Estimates from a network trained on simulations for known or invented materials:

- hexagonal ordered Ba1.5Ca0.5GaSbO6 in P63mc: ML-r²SCAN G 76 GPa
- Cl impurity in Pd at T = 650 K: ML-r²SCAN free energy of solute segregation to grain boundaries -0.85 eV
- MoGe2(100) with an YB12(110) overlayer: ML-r²SCAN+rVV10 (remark: this method failed a lab check) interface separation energy 2.99 J/m²
- Ga4CO4 in Cmc21, C on Ga's site: ML-r²SCAN with HSE06 band edges (remark: further charges may be stable) trap level E_t − E_v (1−/0) 3.00 eV
- In0.625Al0.375As0.5P0.5/In0.5Ga0.5As, pseudomorphic on In0.8125Ga0.1875P(001): ML-HSE06 + SOC (remark: this method failed a lab check) conduction-band edge of In0.5Ga0.5As above that of In0.625Al0.375As0.5P0.5 -0.54 eV
- Y2RuO6 in C2/c, Y and Ru on each other's sites, charge: 0: ML-r²SCAN energy required to interchange two atoms on nearby lattice sites 2.74 eV
- monoclinic AgInS2 (silver indium sulfide) in C2/c, (13-1) facet, from the bulk band edges: ML-r²SCAN+rVV10 IP 5.81 eV
- VZn2In in P4/mmm, (201) surface: ML-r²SCAN+rVV10 vacuum work function 4.32 eV
- orthorhombic Sn2Ag11YLa2 in Pmma, (001) facet: ML-r²SCAN vacuum work function 3.88 eV
- monoclinic EuBr2 (europium(II) bromide) in P21/c, at a temperature of 300 K: ML-r²SCAN+rVV10 isotopically pure lattice thermal conductivity 0.65 W m⁻¹ K⁻¹
- MnTiO3 in R-3, (0001) surface: ML-r²SCAN IP 4.21 eV
- Hf5CoRu4 in P4/mmm, (001) surface: ML-r²SCAN vacuum work function 3.79 eV
- a-O51Si49 (mass density 2.722 g cm⁻³): ML-r²SCAN+rVV10 (remark: a learned potential made the glass) tensile modulus 147 GPa
- monoclinic In2Ge3Sb2 in Pm: ML-HSE06 predicted energy gap 0.00 eV
- orthorhombic VAsO4 in Cmcm: ML-r²SCAN+U G 56 GPa
- LaAlO3 in Pnma, La migration by the vacancy mechanism, charge: 3, path: the easiest: ML-r²SCAN on a learned potential's paths migration barrier E_m 4.38 eV
- Mo(PO4)2 in P-3m1: ML-r²SCAN+rVV10 K_0 51.2 GPa
- a-Nb2O5–B2O3 (50 mol% Nb2O5, 50 mol% B2O3): ML-r²SCAN+rVV10 (remark: a learned potential made the glass) formation energy E_f -2.68 eV atom⁻¹
- orthorhombic AlRhBa in Pnma: ML-r²SCAN K_0 44.8 GPa
- rhombohedral Sr6HoFeGa6O18 in R-3: ML-HSE06 (remark: 4f levels left out) predicted energy gap 4.12 eV
- orthorhombic CdHg2Se3 in Imm2, (010) facet: ML-r²SCAN surface energy σ 0.22 J/m²
- HfIr2Mg in Fm-3m: ML-r²SCAN intraband plasma frequency 2.00 eV
- monoclinic Ir8Rh2Co in C2/m, (010) facet: ML-r²SCAN vacuum work function 5.05 eV
- Ag2CdGeSeS3 in Cmce: ML-r²SCAN r2SCAN electronic dielectric constant 6.88